A fitted model's guesses for possibly hypothetical materials

When orthorhombic C7H5HgN4O in Pmc2_1 is calculated with ML-r2SCAN+rVV10, the TD is 220 K.
We ran ML-r2SCAN+rVV10 on tetragonal Zr3Te2As in I4/mmm and found that its unscreened intraband plasma energy is 3.85 eV.